Estimates for ideal, clean interfaces

Q: What does ML-estimated r²SCAN+rVV10 give for the tetragonal MgF2(100)/tetragonal Ca4Sb2O(001) interface?
A: The work of separation W_sep is 0.7 J/m².

Q: What does ML-estimated r²SCAN+rVV10 give for the cubic YPt3(110)/face-centered cubic Pd(100) interface?
A: The work of separation W_sep is 3.9 J/m².

Q: What does ML-estimated r²SCAN+rVV10 give for the cubic YPt3(110)/tetragonal Cs2HgO2(110) interface (remark: this method failed a lab check: work of separation)?
A: The work of separation W_sep is 1.4 J/m².

Task: estimate the ML-estimated r²SCAN+rVV10 result for Ba(110) on YVO4(100) (zircon structure) (remark: this method failed a lab check: a work of adhesion's change between two substrates).
Answer: work of separation W_sep 1.2 J/m²

Task: estimate the ML-estimated r²SCAN+rVV10 result for the cubic LuS(100)/cubic LaRu2(110) interface.
Answer: work of separation W_sep 2.6 J/m²

Task: estimate the ML-estimated r²SCAN+rVV10 result for P4/mmm PdHg(110) on F-43m CuI(111)A (remark: this method failed a lab check: work of separation).
Answer: work of separation W_sep 0.7 J/m²

Q: What does ML-estimated r²SCAN+rVV10 give for the cubic MgPd(111)/orthorhombic Sn2S3(001) interface (remark: this method failed a lab check: work of separation)?
A: The work of separation W_sep is 1.5 J/m².

Task: estimate the ML-estimated r²SCAN+rVV10 result for the B2 SmRh(110)/cubic ZnGa2O4(110) interface (remark: this method failed a lab check: work of separation).
Answer: work of separation W_sep 2.7 J/m²

Q: What does ML-estimated r²SCAN+rVV10 give for Fd-3m LaPt2(111) on P63/mmc Ta2GaC(0001)?
A: The work of separation W_sep is 3.6 J/m².

Task: estimate the ML-estimated r²SCAN+rVV10 result for the cubic TaN(100)/cubic KBr(100) interface (remark: this method failed a lab check: work of separation).
Answer: work of separation W_sep 0.4 J/m²

Q: What does ML-estimated r²SCAN+rVV10 give for the tetragonal SnO2(110)/SiO2(100) [P41212] interface?
A: The work of separation W_sep is 2.8 J/m².

Task: estimate the ML-estimated r²SCAN+rVV10 result for the cubic SnTe(110)/orthorhombic RuSb2(110) interface.
Answer: work of separation W_sep 0.7 J/m²